Estimated by a model fitted to DFT

Crystal	Symmetry	System	Method	Result
ZnO	-	Sr_Zn with a neighbouring V_Zn in the -2 charge state, wurtzite	ML-estimated HSE06	rate-limiting migration barrier 1.46 eV
rutile GeO2	-	vacancy-mediated C_Ge (V_Ge partner), q = -4	ML-estimated r2SCAN	activation energy for migration 2.48 eV
Ge	-	+1 state of vacancy-mediated Si_Ge (V_Ge partner), diamond-cubic	ML-estimated r2SCAN	energy barrier for diffusion (excluding formation) 1.12 eV
Si	Fd-3m	Cl(i)(-1), diamond-cubic	estimated HSE06	migration enthalpy 1.19 eV
ZnS	F-43m	Be interstitial [+2], zinc-blende	ML-estimated r2SCAN	energy barrier for diffusion (excluding formation) 0.78 eV
GaP	F-43m	Hf migration by the interstitial mechanism, zinc-blende, charge +3	ML-r2SCAN	migration barrier 1.86 eV
SiC	-	Mn atom at an interstitial site in charge state 0, 3C	ML-estimated HSE06	rate-limiting migration barrier 2.55 eV
C	Fd-3m	interstitial zinc diffusion, diamond-cubic, charge 0	estimated HSE06	hopping barrier for long-range diffusion 2.17 eV